Estimates, from a fitted model

For each compound: ML-estimated a-axis lattice constant [Å]; ML-estimated bulk modulus B [GPa]; ML-estimated Debye temperature [kelvin]
RuNiCl6 (R-3, #148), 6.179, 20.2, 210
Lu0.9Ho0.1Pb3 (Pm-3m, #221), 4.879, 53, 122
Ti0.36Ta0.387Ba0.043Cr0.21C (Fm-3m, #225), 5.134, 262, 645
BiPd2 (P-62m, #189), 6.84, 121, 170
AlTlCd2 (R-3m), 4.696, 50, 124
La3Al2Ni2N3 (I4/mmm), 3.881, 117, 319
C18H4Ba12Au (Im-3), 9.46, 39.2, 218
Mg2BaAs2 (P-3m1, #164), 4.518, 44.8, 317
Sr6YRhIn6O18 (R-3, #148), 7.13, 144, 401
Sc5La9O5 (P4/n, #85), 5.472, 61, 252
CrTe0.89Sb0.11 (P6_3/mmc, #194), 5.431, 51, 205
TeAsP (P4/nmm), 5.079, 32.3, 219
Tb0.9Y0.1As (Fm-3m), 6.171, 85, 303
AlKGeO4 (P2_13, #198), 5.916, 51, 398
Ho0.9Ba0.1Hg3 (P6_3/mmc, #194), 7.22, 64, 148
antiperovskite PbEu3O, 4.940, 54, 213
TmTe2Y (Fm-3m, #225), 6.35, 61, 186
AgCeS2 (R-3m, #166), 4.384, 64, 234
NiCoYSb (Fm-3m, #225), 6.55, 113, 291
TaRb6CsO6 (R-3m, #166), 9.76, 34.4, 184
MoRb2Cl6 (P-3m1, #164), 8.97, 14.8, 162
YbSi2Ru2 (I4/mmm, #139), 4.112, 151, 313
Cd0.59Mn0.41Se (P63mc), 4.654, 49.6, 185
Ta8Na3O21 (P6_3/mcm, #193), 6.121, 168, 407
InSe0.85Sb0.15 (P6_3/mmc, #194), 5.403, 35.9, 180
As2YZr (P4/nmm), 3.889, 99, 337
KP3Se2O12 (P6_3, #173), 8.21, 33.1, 349
Mg4Pd7Ce23 (P6_3mc, #186), 11.20, 35.7, 153
Sn2Nd2S7 (Fd-3m, #227), 11.05, 76, 301
ZnAsI6 (R-3c, #167), 8.68, 11.3, 115
K6TeO6 (R-3, #148), 9.98, 39.7, 290
Mn2VSn (Pm-3n), 5.381, 106, 350